{"formula": "magnesium dimolybdate (MgMo2O7)", "sg": "P2/c", "xc": "ML-r²SCAN", "cohesive energy with SOC [eV per atom]": 5.56}
{"formula": "Mo3O5H", "sg": "Pmn21", "xc": "ML-r2SCAN+U and HSE06", "maximum thickness-mode electromechanical coupling coefficient k_t² [%]": 1.46}